Properties predicted by machine learning for materials that may not exist (not first-principles results).

With ML-r2SCAN+rVV10, we obtain for the (310) surface of CaCdAl4Se4O4 in F-43m a γ_surf of 0.84 J/m^2. Calculations on SrCr2Sb2 in P21/c with ML-DFT (PBEsol) yield an intrinsic resistivity at 300 K of 123 μΩ·cm. With an ML model of a dielectric-dependent hybrid+SOC, we obtain for the interface of β-AlInO3 with β-Ga1.25Al0.75O3 grown on β-Al0.25Ga1.75O3(001) (remark: this method failed a lab check) a conduction band discontinuity ΔEc (positive if higher in β-Al0.75Ga1.25O3) of 0.54 eV. Calculations on Ac3Al2RhO9 in P-3m1 with ML-r2SCAN meta-GGA yield an effective mass of a hole (m*h) of 3.5 m₀. With an ML model of a dielectric-dependent hybrid+SOC, we obtain for the interface of BiIn0.5Sc0.5O3 with AgNbO3 grown on KTaO3(001) (remark: this method failed a lab check) a valence band discontinuity ΔEv (positive if higher in BiSc0.5In0.5O3) of 0.01 eV. With ML-r2SCAN meta-GGA, we obtain for amorphous Si79Ga16Y5 oxynitride with 54% N (remark: a learned potential made the glass) an εs of 8.1. With ML-r2SCAN meta-GGA, we obtain for Zr in hcp Co at 450 K a free energy of solute segregation to grain boundaries of -0.91 eV. Calculations on a dilute solid solution of sulfur in nickel with ML-r2SCAN meta-GGA yield a solution energy relative to the elemental solute of 0.42 eV. With ML-r2SCAN meta-GGA, we obtain for SrSc4V2In8O24 in P-1 a bulk modulus B0 of 136 GPa. Calculations on Y2RhIrSi2 in Pmc21 with ML-r2SCAN meta-GGA yield a bare plasma frequency ωpl of 2.64 eV. With an ML model of a learned potential, we obtain for amorphous 80.2SiO2·9.6Y2O3·10.2La2O3 a mass density (ρ) of 3.45 g cm⁻³. Calculations on MgAu(111) on YIr2(111), fit 3 with ML-r2SCAN+rVV10 (remark: this method failed a lab check) yield a W_sep of 3.15 J/m^2.